Estimates from a network trained on simulations for real and hypothetical materials (not calculations)

ML-r²SCAN+rVV10 with HSE06 band edges gives monolayer ZrSe2 on Cu(110) (remark: this method failed a lab check) an n-type Schottky barrier height of 0.24 eV.
ML-r²SCAN+rVV10 with HSE06 band edges predicts that the ML MoSi2N4/CuZn(110) interface (remark: this method failed a lab check) has an n-type Schottky barrier height of 0.86 eV.
ML-r²SCAN+rVV10 with HSE06 band edges gives the ML InSe/V(110) interface (remark: this method failed a lab check) an n-type Schottky barrier height of 0.95 eV.
ML-r²SCAN+rVV10 with HSE06 band edges predicts that the ML WS2/NbC(100) interface (remark: this method failed a lab check) has an n-type Schottky barrier height of 0.23 eV.
ML-r²SCAN+rVV10 with HSE06 band edges predicts that the ML ZrS2/Mo(100) interface (remark: this method failed a lab check) has an n-type Schottky barrier height of 0.57 eV.
ML-r²SCAN+rVV10 with HSE06 band edges predicts that the ML WSSe (S side down)/Rh(110) interface (remark: this method failed a lab check) has an n-type Schottky barrier height of 0.77 eV.
ML-r²SCAN+rVV10 with HSE06 band edges gives the ML SnSe2/Sb(01-12) interface (remark: this method failed a lab check) an n-type Schottky barrier height of 0.13 eV.
ML-r²SCAN+rVV10 with HSE06 band edges gives the ML HfS2/Re(0001) interface (remark: this method failed a lab check) an n-type Schottky barrier height of 0.32 eV.
ML-r²SCAN+rVV10 with HSE06 band edges predicts that the ML WSi2N4/TaC(100) interface (remark: this method failed a lab check) has an n-type Schottky barrier height of 0.39 eV.
ML-r²SCAN+rVV10 with HSE06 band edges gives the ML InSe/NiTe2 interface (remark: this method failed a lab check) an n-type Schottky barrier height of 0.55 eV.
ML-r²SCAN+rVV10 with HSE06 band edges gives the ML TiS3/ZrN(100) interface (remark: this method failed a lab check) an n-type Schottky barrier height of 0.11 eV.
ML-r²SCAN+rVV10 with HSE06 band edges gives the ML GaS/ZrN(100) interface (remark: this method failed a lab check) an n-type Schottky barrier height of 0.43 eV.
ML-r²SCAN+rVV10 with HSE06 band edges predicts that the ML Sb2Te3/W(110) interface (remark: this method failed a lab check) has an n-type Schottky barrier height of -0.18 eV.
ML-r²SCAN+rVV10 with HSE06 band edges predicts that the ML arsenene/Sc(0001) interface (remark: this method failed a lab check) has an n-type Schottky barrier height of 1.18 eV.
ML-r²SCAN+rVV10 with HSE06 band edges predicts that the ML GaTe/Ag(110) interface (remark: this method failed a lab check) has an n-type Schottky barrier height of 0.39 eV.
ML-r²SCAN+rVV10 with HSE06 band edges gives the ML MoSe2/Fe(100) interface (remark: this method failed a lab check) an n-type Schottky barrier height of 0.53 eV.